These calculated values have been blurred a little, so none is exact.

Within the approximate HSE approximation, the metastable E_c − ε(+3/+2) for a hydrogen interstitial defect complexed with a vacancy on the oxygen sublattice in alpha-Al2O3 (R-3c) takes the value about 4.20 eV.
If approximate HSE is used for a vacancy on the aluminum sublattice complexed with fluorine on the oxygen site in rhombohedral AlLaO3, the resulting metastable E_c − ε(−1/−2) is about 4.59 eV.
In the case of S on N's site next to interstitial N in wurtzite AlN (P63mc) (remark: S_N–N_i(+4) has rearranged away from the named sites; S_N–N_i(+4) may not be converged), the metastable E_c − ε(+4/+3) from approximate HSE is 4.35 eV.
With exchange and correlation described by approximate HSE, the metastable E_c − ε(+2/+1) for a vacancy of O next to a vacancy of Sc in cubic Sc2O3 (Ia-3) (remark: the host may rearrange around v_O–v_Sc(+2)) is 3.97 eV.
In this work, the metastable E_c − ε(+2/+1) for interstitial H next to interstitial H in ZrSiO4 (I41/amd) at the approximate HSE level is 0.55 eV.
